# A fitted model's guesses for materials that may not exist

Formula; Space group; Case; Theory; Remark; Result
InGaAs (12.5% In)/InAlAs (62.5% In) heterostructure, pseudomorphic on In0.8125Al0.1875P(001); -; -; ML-HSE06+SOC; this method failed a lab check; conduction band offset (In0.625Al0.375As relative to In0.125Ga0.875As) 0.19 eV
Pd; Fm-3m; dilute Sc solute; ML-DFT (r2SCAN); -; heat of solution ΔH_sol from the pure element -3.69 eV
Ra2La6CuNi3O16; P42/mnm; -; ML-r²SCAN+U; -; predicted E_gap 0.00 eV
SrY2S4; Pnma; -; ML-r²SCAN+rVV10, without spin-orbit coupling, over all directions; -; electron effective mass 0.56 m₀